## NaCaNpCl₆ (P6̄)
ML-r2SCAN+rVV10 results
saturation magnetisation μ_0M_s: 0.215 T

## Ba₂ZnSbP (Cmc2₁)
ML-r2SCAN+rVV10 shifted to the HSE06 gap results
birefringence at 589 nm: 0.68

## Rb₃NaMnCl₆ (R3̄c), calculated at 300 K
ML-r2SCAN+U+rVV10 results
median mean free path Λ of thermal energy carriers: 12.7 nm

## SnNb₄Se₈ (C2/m)
ML-r2SCAN+rVV10 results
average sound speed v_avg: 2.52 km s⁻¹

## Fe₄N(100) deposited on monoclinic HfZrO₄(001) [ferroelectric hafnia (100)]
ML-r2SCAN+rVV10 with HSE06 band edges results
remark: this method failed a lab check
Schottky barrier Φ_p: 4.00 eV

## Hf2ZrCo2TeAs2 (C2/m)
ML-r2SCAN results
mean imaginary part of the interband dielectric function from 800 to 2500 nm: 25.4

## LaRhBe (P4/nmm)
ML-r2SCAN+rVV10 results
volume per atom: 19.3 A^3/atom

## Zn₂TaSb₃ (Cmc2₁), calculated at 300 K
ML-r2SCAN results
heat-capacity-weighted relative anharmonic linewidth (% of phonon frequency): 1.10